ML estimates for known or invented materials (not simulated directly).

Within ML-r2SCAN+rVV10, bilayer TaTe2 (remark: this method failed a lab check) is found to have an energy per unit area required to separate the layers of 0.413 J m-2.
Within ML-r2SCAN+rVV10, bilayer ZrSnSe4 (remark: this method failed a lab check) is found to have an energy per unit area required to separate the layers of 0.290 J m-2.
bilayer Li2TeO3 was studied in ML-r2SCAN+rVV10 (remark: this method failed a lab check), where its energy per unit area required to separate the layers equals 0.274 J m-2.
bilayer VRhTe4 was studied in ML-r2SCAN+rVV10 (remark: this method failed a lab check), where its energy per unit area required to separate the layers equals 0.417 J m-2.
bilayer HgBr2 was studied in ML-r2SCAN+rVV10 (remark: this method failed a lab check), where its energy per unit area required to separate the layers equals 0.234 J m-2.
bilayer ThNBr was studied in ML-r2SCAN+rVV10 (remark: this method failed a lab check), where its energy per unit area required to separate the layers equals 0.368 J m-2.
Within ML-r2SCAN+rVV10, bilayer TaRhTe4 (remark: this method failed a lab check) is found to have an energy per unit area required to separate the layers of 0.356 J m-2.
Within ML-r2SCAN+rVV10, bilayer VTe2 (remark: this method failed a lab check) is found to have an energy per unit area required to separate the layers of 0.361 J m-2.
bilayer CrPS4 was studied in ML-r2SCAN+rVV10 (remark: this method failed a lab check), where its energy per unit area required to separate the layers equals 0.254 J m-2.
Within ML-r2SCAN+rVV10, bilayer VO(OH)2 (remark: this method failed a lab check) is found to have an energy per unit area required to separate the layers of 0.933 J m-2.
bilayer CdAuGaS4 was studied in ML-r2SCAN+rVV10 (remark: this method failed a lab check), where its energy per unit area required to separate the layers equals 0.303 J m-2.
bilayer Cd(OH)2 was studied in ML-r2SCAN+rVV10 (remark: this method failed a lab check), where its energy per unit area required to separate the layers equals 0.549 J m-2.
Within ML-r2SCAN+rVV10, bilayer MnSbSe (remark: this method failed a lab check) is found to have an energy per unit area required to separate the layers of 0.461 J m-2.
Within ML-r2SCAN+rVV10, bilayer ZrSeS (remark: this method failed a lab check) is found to have an energy per unit area required to separate the layers of 0.278 J m-2.
Within ML-r2SCAN+rVV10, bilayer AlS (remark: this method failed a lab check) is found to have an energy per unit area required to separate the layers of 0.225 J m-2.
Within ML-r2SCAN+rVV10, bilayer Nb3TeI7 (remark: this method failed a lab check) is found to have an energy per unit area required to separate the layers of 0.259 J m-2.
Within ML-r2SCAN+rVV10, bilayer NbRhS4 (remark: this method failed a lab check) is found to have an energy per unit area required to separate the layers of 0.343 J m-2.
bilayer TiSe2 was studied in ML-r2SCAN+rVV10 (remark: this method failed a lab check), where its energy per unit area required to separate the layers equals 0.329 J m-2.
bilayer RhTeCl was studied in ML-r2SCAN+rVV10 (remark: this method failed a lab check), where its energy per unit area required to separate the layers equals 0.290 J m-2.
bilayer NbTe2 was studied in ML-r2SCAN+rVV10 (remark: this method failed a lab check), where its energy per unit area required to separate the layers equals 0.452 J m-2.
bilayer CoSb2O3Br2 was studied in ML-r2SCAN+rVV10 (remark: this method failed a lab check), where its energy per unit area required to separate the layers equals 0.251 J m-2.
Within ML-r2SCAN+rVV10, bilayer La2NI2 (remark: this method failed a lab check) is found to have an energy per unit area required to separate the layers of 0.232 J m-2.
bilayer PdSeS was studied in ML-r2SCAN+rVV10 (remark: this method failed a lab check), where its energy per unit area required to separate the layers equals 0.413 J m-2.
bilayer VAgP2Se6 was studied in ML-r2SCAN+rVV10 (remark: this method failed a lab check), where its energy per unit area required to separate the layers equals 0.263 J m-2.
bilayer Bi2Te2Se was studied in ML-r2SCAN+rVV10 (remark: this method failed a lab check), where its energy per unit area required to separate the layers equals 0.294 J m-2.
Within ML-r2SCAN+rVV10, bilayer Sr2FeO3Br (remark: this method failed a lab check) is found to have an energy per unit area required to separate the layers of 0.324 J m-2.
bilayer FeCoS4 was studied in ML-r2SCAN+rVV10 (remark: this method failed a lab check), where its energy per unit area required to separate the layers equals 0.682 J m-2.
bilayer CaHI was studied in ML-r2SCAN+rVV10 (remark: this method failed a lab check), where its energy per unit area required to separate the layers equals 0.229 J m-2.
Within ML-r2SCAN+rVV10, bilayer MgCl2 (remark: this method failed a lab check) is found to have an energy per unit area required to separate the layers of 0.168 J m-2.
bilayer AlSe was studied in ML-r2SCAN+rVV10 (remark: this method failed a lab check), where its energy per unit area required to separate the layers equals 0.224 J m-2.
bilayer NbFe2S3 was studied in ML-r2SCAN+rVV10 (remark: this method failed a lab check), where its energy per unit area required to separate the layers equals 0.334 J m-2.
Within ML-r2SCAN+rVV10, bilayer FeOBr (remark: this method failed a lab check) is found to have an energy per unit area required to separate the layers of 0.232 J m-2.